| Crystal | Method | Remark | Result |
|---|---|---|---|
| calcium fluoride (111) (Fm-3m) with a rhodium(111) (Fm-3m) overlayer | ML-r²SCAN+rVV10 | this method failed a lab check | work per unit area to separate the interface into two free surfaces 0.6 J/m^2 |
| Ir(001) on K-ended KMgF3(001) (cubic perovskite structure) | ML-r²SCAN+rVV10 with HSE06 band edges | - | n-type barrier height 6.2 eV |